Predictions of a model fitted to DFT for possibly hypothetical materials (not simulated directly)

ZrNbO4 [Cm] | ML-r²SCAN+U shifted to the HSE06 gap | energy at which direct absorption first reaches 10 per micrometre 1.60 eV
C14H28TiN2O16P4 [P-1] | ML-r²SCAN+rVV10 shifted to the HSE06 gap | energy at which direct absorption first reaches 10 per micrometre 4.16 eV
MgAlAu2OF9 [Pnnm] | ML-r²SCAN shifted to the HSE06 gap | energy at which direct absorption first reaches 10 per micrometre 4.60 eV
barium gallium hafnium oxide Ba₃Ga₂HfO₈ [P3̄m1, #164] | ML-r²SCAN shifted to the HSE06 gap | energy at which direct absorption first reaches 10 per micrometre 6.09 eV
GePTe [Pnna, #52] | ML-r²SCAN+rVV10 shifted to the HSE06 gap | energy at which direct absorption first reaches 10 per micrometre 2.28 eV
K3Ca2BiO6 [C2/m] | ML-r²SCAN shifted to the HSE06 gap | energy at which direct absorption first reaches 10 per micrometre 3.88 eV
C2HO2Br3 [C2/c] | ML-r²SCAN+rVV10 shifted to the HSE06 gap | energy at which direct absorption first reaches 10 per micrometre 5.56 eV
SrZrTlBr5Cl2 [C2/m] | ML-r²SCAN+rVV10 shifted to the HSE06 gap | energy at which direct absorption first reaches 10 per micrometre 4.11 eV
Li₄Cr₂Co₂GeS₁₂ [Fddd, #70] | ML-r²SCAN+rVV10 shifted to the HSE06 gap | energy at which direct absorption first reaches 10 per micrometre 1.57 eV
Ge₃₂H₂₆Te₆ [P1̄, #2] | ML-r²SCAN+rVV10 shifted to the HSE06 gap | energy at which direct absorption first reaches 10 per micrometre 1.96 eV
sodium calcium cobalt fluoride NaCaCoF₆ [C2/c, #15] | ML-r²SCAN+U shifted to the HSE06 gap | energy at which direct absorption first reaches 10 per micrometre 5.04 eV
Ca₁₆RuSi₇O₃₂ [Cm, #8] | ML-r²SCAN shifted to the HSE06 gap | energy at which direct absorption first reaches 10 per micrometre 5.72 eV
cesium strontium uranium oxide Cs₂SrU₂O₇ [I4/mmm, #139] | ML-r²SCAN shifted to the HSE06 gap | energy at which direct absorption first reaches 10 per micrometre 5.36 eV
sodium niobium cobalt oxide Na₃NbCo₃O₈ [R3̄m, #166] | ML-r²SCAN+U shifted to the HSE06 gap | energy at which direct absorption first reaches 10 per micrometre 3.97 eV
AlGaAsP [R3m] | ML-r²SCAN+rVV10 shifted to the HSE06 gap | energy at which direct absorption first reaches 10 per micrometre 3.20 eV
CsAsS₃ [P2₁, #4] | ML-r²SCAN+rVV10 shifted to the HSE06 gap | energy at which direct absorption first reaches 10 per micrometre 3.19 eV
CaCuTeF [P4/nmm, #129] | ML-r²SCAN shifted to the HSE06 gap | energy at which direct absorption first reaches 10 per micrometre 3.39 eV
C₁₂H₈Br₂O₂S [C2/c, #15] | ML-r²SCAN+rVV10 shifted to the HSE06 gap | energy at which direct absorption first reaches 10 per micrometre 4.64 eV
potassium hexafluoroiridate(V) [C2/m, #12] | ML-r²SCAN shifted to the HSE06 gap | energy at which direct absorption first reaches 10 per micrometre 3.64 eV
sodium neptunium plutonium nitride Na₂NpPuN₄ [P2/m, #10] | ML-r²SCAN shifted to the HSE06 gap | energy at which direct absorption first reaches 10 per micrometre 1.97 eV
Cd₂Br₃F [C2/m, #12] | ML-r²SCAN+U+rVV10 shifted to the HSE06 gap | energy at which direct absorption first reaches 10 per micrometre 5.08 eV
TlSn2SbO6 [R3] | ML-r²SCAN shifted to the HSE06 gap | energy at which direct absorption first reaches 10 per micrometre 3.38 eV
dysprosium cadmium iodide Dy₇CdI₁₂ [R3̄, #148] | ML-r²SCAN+rVV10 shifted to the HSE06 gap | energy at which direct absorption first reaches 10 per micrometre 1.00 eV
francium lithium aluminum phosphide Fr₂LiAlP₂ [Ibam, #72] | ML-r²SCAN+rVV10 shifted to the HSE06 gap | energy at which direct absorption first reaches 10 per micrometre 2.87 eV
Zn3Fe2GeS8 [C2/m] | ML-r²SCAN shifted to the HSE06 gap | energy at which direct absorption first reaches 10 per micrometre 2.07 eV
LaTeI [P4/nmm, #129] | ML-r²SCAN shifted to the HSE06 gap + spin-orbit coupling | energy at which direct absorption first reaches 10 per micrometre 2.66 eV
Sr₅Zr₃V₁₀Sn₂S₄₀ [P1̄, #2] | ML-r²SCAN shifted to the HSE06 gap | energy at which direct absorption first reaches 10 per micrometre 2.09 eV
Ca3TeO6 [P21/c] | ML-r²SCAN shifted to the HSE06 gap | energy at which direct absorption first reaches 10 per micrometre 6.29 eV
neodymium scandium silver selenide NdScAg₂Se₄ [P3m1, #156] | ML-r²SCAN+rVV10 shifted to the HSE06 gap | energy at which direct absorption first reaches 10 per micrometre 2.76 eV
Na2ZnH2O [Cmc21] | ML-r²SCAN shifted to the HSE06 gap | energy at which direct absorption first reaches 10 per micrometre 4.92 eV
BaSr2CaSi2O8 [P-3m1] | ML-r²SCAN shifted to the HSE06 gap | energy at which direct absorption first reaches 10 per micrometre 7.36 eV
CsNaAg2Cl4 [I222] | ML-r²SCAN+rVV10 shifted to the HSE06 gap | energy at which direct absorption first reaches 10 per micrometre 4.99 eV